Learned estimates of DFT results for real and hypothetical materials (not calculations).

formula, symmetry, case, method, result
Ti₂Mo₂Rh, "I4/mmm, tetragonal", (211) surface plane, ML-r²SCAN, surface formation energy 2.9 J/m^2
CsInAs₄, "C2, monoclinic", -, ML-r2SCAN+rVV10, compression modulus 21 GPa